# Surrogate-model predictions for real and hypothetical materials (not calculations)

cubic C(100)/tetragonal SnO2(101) junction by ML-r2SCAN+rVV10 with HSE06 band edges → valence offset (film less substrate) 2.0 eV
Cs3HfCl7 (space group R3m) by ML-r2SCAN → formation energy -2.3 eV per atom
KRuInH6 (space group P312, No. 149) by ML-r2SCAN → bulk modulus 33 GPa
PdGa5/β-Ga2O3(-201) Schottky junction by ML-r2SCAN → interface energy 0.8 J/m²
KSb (space group P2_1/c, No. 14), N_Sb by ML-HSE06 (remark: further charges may be stable) → transition level above valence band (0/-1) 1.2 eV
Ba3Te3AuS4O6 (space group C2/c), neutral S vacancy, S-rich by ML-r2SCAN+rVV10 → formation energy 0.6 eV
Na3AuPd2Bi2Sn (space group Immm, No. 71) by ML-r2SCAN+rVV10 → bulk modulus 53 GPa
CaCuGe (space group P4/nmm, No. 129) by ML-r2SCAN → resistivity at 300 K 19 μΩ cm
Sr2NiMo6O21 (space group P21) by ML-r2SCAN → electronic permittivity by r2SCAN 3.5
non-crystalline Ge–Sb–Te–S (14 at.% Ge, 15 at.% Sb, 7 at.% Te and 64 at.% S) by ML-HSE06 (remark: a learned potential made the glass) → estimated gap without tail states 2.4 eV
Al3Te2Se (space group I4_1md, No. 109), (112)-oriented surface by ML-RPBE → ionization potential 5.0 eV
CoTa on top of a-HfO2 by ML-r2SCAN (remark: a learned potential made the glass; this method failed a lab check) → effective work function 3.9 eV
SrIn2As2 (space group P63/mmc) by ML-r2SCAN+rVV10 → formation energy -0.8 eV per atom
ordered Ta1.5Nb1.5S4 (space group C2/m, No. 12), (20-1)-oriented surface by ML-r2SCAN → adsorption energy of H by r2SCAN 0.0 eV
SrMg4Sn2 (space group P4_2/mnm, No. 136), (211)-oriented surface by an ML model of the study of adsorption in HSE06 (starting from r2SCAN's structures) → adsorption energy of S by HSE06 -2.1 eV
Zr2CN (space group P4/mmm, No. 123) by ML-r2SCAN → plasma frequency 6.3 eV
AgCu2PS4 (space group Pmn2_1, No. 31), Ag_Cu–Cu_Ag double antisite, charge: 0 by ML-r2SCAN → energy to exchange two nearby atoms 0.3 eV
YAs/AlN(000-1) Schottky junction by ML-r2SCAN → interface energy 2.1 J/m²
Ta3W2Ru (space group P1, No. 1) by ML-r2SCAN → estimated band gap 0.0 eV
Li2ScNbGe2O9 (space group Pnc2, No. 30) by ML-r2SCAN → formation energy -2.5 eV per atom
Ba3ReF5I2 (space group Cmcm, No. 63) by ML-r2SCAN → hole mass 9 m_e
non-crystalline SiNaLiOx (Si:Na:Li = 68:28:4) by ML-r2SCAN+rVV10 (remark: a learned potential made the glass) → density 2.3 g/cm³
PbGeSe2 (space group Pmc2_1, No. 26) by ML-r2SCAN → estimated band gap 1.0 eV
non-crystalline SiGaAlInOx (Si:Ga:Al:In = 65:16:10:9) by ML-r2SCAN+rVV10 (remark: a learned potential made the glass) → formation energy -2.7 eV/atom
CsYCdTe3 (space group Cmcm) by ML-HSE06 → electronic permittivity 5.9
Li4KI5 (space group I4/mmm) by ML-r2SCAN+rVV10 → formation energy -1.4 eV per atom
Ni3Cu3O8 (space group R-3m, No. 166) by ML-HSE06 → estimated band gap 0.0 eV
monolayer MoTe2 on TiSe2 by ML-r2SCAN+rVV10 with HSE06 band edges (remark: this method failed a lab check) → electron barrier 1.4 eV
non-crystalline Si–Sb–S (7 at.% Si, 7 at.% Sb and 86 at.% S) by ML-r2SCAN+D3 (remark: a learned potential made the glass) → formation energy -0.1 eV/atom
IrTi4S8 (space group P6_3/mmc, No. 194) by ML-HSE06 → estimated band gap 0.0 eV
tetragonal Ga2AsP(112) [zincblende (110)]/tetragonal CuGaS2(110) junction by ML-r2SCAN+rVV10 with HSE06 band edges → valence offset (film less substrate) 0.5 eV
cubic Si(111)/monoclinic HfZrO4(001) [ferroelectric hafnia (100)] junction by ML-r2SCAN+rVV10 with HSE06 band edges → valence offset (film less substrate) 4.1 eV